Machine-learning estimates for real and hypothetical materials

ML-hybrid DFT (HSE06) run on Ba4CaSe5 [R-3m], (10-14) surface, from the bulk band edges finished: ionization potential (IP) = 4.91 eV
ML-r2SCAN+rVV10 run on (010)-oriented orthorhombic Ca2YInTe5 surface [Cmc2_1, No. 36], from the bulk band edges finished: ionization potential (IP) = 5.67 eV
ML-hybrid DFT (HSE06) run on (110)-oriented monoclinic MgSc4O7 surface [C2/c, No. 15], from the bulk band edges finished: ionization potential (IP) = 6.71 eV
ML-r2SCAN+rVV10 run on (10-14)-oriented rhombohedral CsLaS2 surface [R-3m, No. 166], from the bulk band edges finished: ionization potential (IP) = 4.73 eV